Surrogate-model predictions

estimated r2SCAN+rVV10 gives a film of scandium monotelluride (10-10) (P6_3/mmc) on RbErS2(0001) (R-3m) (remark: this method failed a lab check: work of separation) an ideal work of separation (W_sep) of 0.3 J/m^2.
estimated r2SCAN+rVV10 predicts that a film of Co2MnGe(110) (Fm-3m) on V3B4(001) (Immm) has an ideal work of separation (W_sep) of 4.7 J/m^2.